Surrogate-model predictions

the Be(0001)/M′-fergusonite-structured YTaO4(010) interface was studied in estimated r2SCAN+rVV10 (remark: this method failed a lab check: a work of adhesion's change between two substrates), where its work of separation (WoS) equals 0.7 J/m2.

Within estimated r2SCAN+rVV10, a NbIr3(111) (Pm-3m)/Pt3Si(11-1) (C2/m) junction is found to have a work of interfacial separation of 4.89 J/m2.

a Sn(101) (I4_1/amd)/Nb2C(100) (Pnma) junction was studied in estimated r2SCAN+rVV10, where its work of interfacial separation equals 2.96 J/m2.

Within estimated r2SCAN+rVV10, a FeP2(101) (Pnnm)/SrZrO3(100) (Pm-3m) junction is found to have a work of interfacial separation of 1.8 J/m2.

Within estimated r2SCAN+rVV10, Cu3Au(111) on PbF2(110) (fluorite structure) (remark: this method failed a lab check: a work of adhesion's change between two substrates) is found to have a work of separation (WoS) of 0.51 J/m2.

P6/mmm MgB2(10-11) on Pbcn FeAl3Si2(110) was studied in estimated r2SCAN+rVV10, where its work of interfacial separation equals 2.6 J/m2.

Within estimated r2SCAN+rVV10, a Ti3Al(20-21) (P6_3/mmc)/RbTmO2(0001) (R-3m) junction (remark: this method failed a lab check: work of separation) is found to have a work of interfacial separation of 0.41 J/m2.

a LiZnN(110) (F-43m)/ThCu2P2(0001) (P-3m1) junction was studied in estimated r2SCAN+rVV10, where its work of interfacial separation equals 1.32 J/m2.

Within estimated r2SCAN+rVV10, P4/mbm YB4(100) on P-3m1 CaZn2As2(0001) (remark: this method failed a lab check: work of separation) is found to have a work of interfacial separation of 1.77 J/m2.

a TmTl(111) (Pm-3m)/SiC(111)A (F-43m) junction was studied in estimated r2SCAN+rVV10 (remark: this method failed a lab check: work of separation), where its work of interfacial separation equals 3.55 J/m2.

a V2MoO8(010) (Cmm2)/Y2Si2O7(010) (C2/m) junction was studied in estimated r2SCAN+rVV10, where its work of interfacial separation equals 1.13 J/m2.

a TaIr3(100) (Pm-3m)/Sb2Se3(100) (Pnma) junction was studied in estimated r2SCAN+rVV10 (remark: this method failed a lab check: work of separation), where its work of interfacial separation equals 2.87 J/m2.